According to ML-r²SCAN with HSE06 band edges, a F_O center in K1 O9 P3 Sr1 [P212121] (in the growth regime where the defect forms most readily) (remark: further charges may be stable) has a formation energy with Fermi level at valence band top (charge +1) of -2.76 eV.